Ca2SnO2S2 (C2/m), Ca_Sn–Sn_Ca double antisite, charge: 0; ML-r²SCAN; antisite pair formation energy (nearby sites) 2.30 eV